Estimated by a model fitted to DFT

## orthorhombic AlTaO₄ (010) covered by cubic BaMoO₃ (111)
estimated r2SCAN+rVV10 results
remark: this method failed a lab check: work of separation
W_sep: 1.9 J/m^2

## orthorhombic YAlO₃ (100) covered by hexagonal AlB₂ (101̄1)
estimated r2SCAN+rVV10 results
remark: this method failed a lab check: work of separation
W_sep: 1.4 J/m^2